Surrogate-model predictions for materials that may not exist:

At the ML-r2SCAN+rVV10 level, TiC(100)/SiC2N4(100) (remark: this method failed a lab check) shows an interface separation energy of 1.10 J/m2.
At the ML-r2SCAN level, Hf and Sc on each other's sites in Sc4HfC5 (space group Immm) (charge: 0) shows a total energy change on exchanging the positions of two nearby atoms of -0.16 eV.
According to ML-r2SCAN+rVV10, a (3 1 1) slab of indium(III) phosphide (space group F-43m, cubic) has an ionization potential of 5.15 eV.
At the ML-r2SCAN level, strontium indate (space group Fd-3m, cubic) shows an electron band mass of 0.30 m₀.
At the ML-r2SCAN level, a-Mo–Co (57 at.% Mo and 43 at.% Co) (remark: a learned potential made the glass) shows a formation energy relative to the pure elements of 0.28 eV/atom.
According to ML-r2SCAN+rVV10 with HSE06 band edges, the point defect Mg_Ga in ordered AgGa0.5Al0.5Se2 (space group I-4, tetragonal) (under the most favorable growth conditions for the defect) (remark: further charges may be stable) has a formation energy with the Fermi level at midgap of 0.22 eV.
At the ML-HSE06 level, β-strontium imide shows an ε∞ of 4.12.
According to ML-r2SCAN+rVV10 with HSE06 band edges, the SrZnO2(001)/PbO(100) interface has a VBO (SrZnO2 relative to PbO) of -0.83 eV.
At the ML-r2SCAN level, NaC8 (space group Fddd, orthorhombic) shows a plasma frequency ωp of 4.72 eV.
At the ML-r2SCAN+rVV10 with HSE06 band edges level, P63/mmc V2GaC(0001) on C2/c Nb2O5(100) (remark: this method failed a lab check) shows an Ec − EF at the interface of 0.39 eV.
According to ML-r2SCAN, a (0001) slab of Y2USi12O4 (space group R-3m, rhombohedral) has a surface energy γ of 1.09 J/m2.
At the ML-HSE06 level, the point defect N_P in Ca3Ga2P4 (space group C2/c, monoclinic) (remark: further charges may be stable) shows a trap level Et − Ev (0/-1) of 1.60 eV.
According to ML-r2SCAN, the (100) surface of BaScO2F (space group P4/mmm) (from the bulk band edges) has an ionization potential of 4.59 eV.
According to ML-r2SCAN, a neutral Mo vacancy in TaMo3 (space group Immm) (Mo-rich) has a defect formation energy of 3.57 eV.
At the ML model of the study of a defect (r2SCAN, against HSE06's band edges) level, vanadium incorporated on the Ti sublattice in titania (space group Pbca, orthorhombic) (remark: further charges may be stable) shows a defect formation energy at mid-gap under the most favorable growth conditions of -0.35 eV.
At the ML-r2SCAN level, the Ag3In–SiGe(110) interface shows an interfacial energy per unit area (γ_int) of 0.79 J/m2.
At the ML-vdW-DF3-opt2 level, Ca4O3 (space group R-3m, rhombohedral) shows a formation energy from the elements of -2.69 eV/atom.
At the ML-r2SCAN level, a (1 1 0) slab of HfTeO4 (space group C2/c, monoclinic) shows an ionization potential of 5.92 eV.
According to ML-r2SCAN+rVV10, P4/nmm ZrS(001) on R-3 ZnSnF6(01-12) (remark: this method failed a lab check) has an interface separation energy of 1.01 J/m2.
According to ML-r2SCAN with HSE06 band edges, the point defect O_i in ordered Cd0.5Mg0.5O (space group Pna21, orthorhombic) (remark: further charges may be stable) has a trap level Et − Ev (+1/0) of 0.88 eV.
At the ML-r2SCAN+rVV10 level, CsBi (space group P21/c) shows a hole effective mass of 1.69 m₀.
At the ML-r2SCAN level, Cu5SnGe (space group P4/mmm, tetragonal) shows an electron-phonon resistivity at 300 K of 7.4 μΩ-cm.
According to ML-r2SCAN+rVV10, the (101) surface of NbOI2 (space group C2) (from the bulk band edges) has an ionization potential of 5.54 eV.
At the ML-r2SCAN+rVV10 level, Cs4Tl6Te5 (space group C2/m, monoclinic) shows an αV/3 at 300 K of 26.7 ×10⁻⁶ K⁻¹.
At the ML-r2SCAN level, a (11-20) slab of Rh5Si3 (space group R-3m, rhombohedral) shows a surface energy γ of 1.96 J/m2.
According to ML-HSE06 + spin-orbit coupling, the Al0.25In0.75As–Al0.6875Ga0.3125As0.625Sb0.375 heterointerface, pseudomorphic on GaSb(001) (remark: this method failed a lab check) has a VBO (In0.75Al0.25As relative to Al0.6875Ga0.3125As0.625Sb0.375) of -0.22 eV.
At the ML-HSE06 level, BaInMoO4(OH) (space group Pnma, orthorhombic) shows a predicted Eg of 4.21 eV.
At the ML-r2SCAN+rVV10 level, Cu(001) on Mo-ended A15-structured Mo3Si(110) (remark: this method failed a lab check) shows a work of interfacial separation per unit area of 3.82 J/m2.
At the ML-r2SCAN level, MnSnGeO6 (space group P-31c, trigonal) (remark: without LO-TO splitting) shows a highest Γ-point phonon frequency of 759 cm^-1.
At the ML-r2SCAN+rVV10 level, PdAlF7 (space group C2/c, monoclinic) shows an incompressibility of 42.8 GPa.
At the ML-r2SCAN with HSE06 band edges level, the point defect K_i in silver metavanadate (space group Pnma, orthorhombic) (under the most favorable growth conditions for the defect) (remark: further charges may be stable) shows a formation energy with the Fermi level at midgap of 1.59 eV.
At the ML-r2SCAN+rVV10 level, Al2CCl2 (space group R-3m) shows an electron band mass of 0.56 m₀.